Predictions of a model fitted to DFT for possibly hypothetical materials (not simulated directly):

formula & symmetry & method & VLT (10 nm film) [%] \\
\hline
MgIr$_{2}$Cu$_{4}$ & R-3m, rhombohedral & ML-DFT-r2SCAN & 23 \\
SrPtBa$_{3}$ & I4mm, tetragonal & ML-DFT-r2SCAN & 54 \\
InNi$_{4}$Zn$_{2}$ & I4/mmm, tetragonal & ML-DFT-r2SCAN & 31 \\
In$_{3}$Si & C2/m, monoclinic & ML-DFT-r2SCAN & 12 \\
Al12ZnIn10Ru3 & Cm & ML-DFT-r2SCAN & 12 \\
Mg$_{2}$PCuN & P4/mmm, tetragonal & ML-DFT-r2SCAN & 74 \\
SrSn$_{2}$GaO & P4/mmm, tetragonal & ML-DFT-r2SCAN & 23 \\
Ag3V4O12 & Im-3 & ML-r2SCAN+U & 43 \\
Sr$_{2}$InGa & P2$_{1}$/m, monoclinic & ML-DFT-r2SCAN & 35 \\
CuCoV$_{5}$ & P4/mmm, tetragonal & ML-DFT-r2SCAN & 15 \\
LaCo$_{2}$Bi$_{2}$ & P4/nmm, tetragonal & ML-DFT-r2SCAN & 29 \\
AuAs$_{2}$Sb$_{2}$ & C2/m, monoclinic & ML-r2SCAN+rVV10 & 13 \\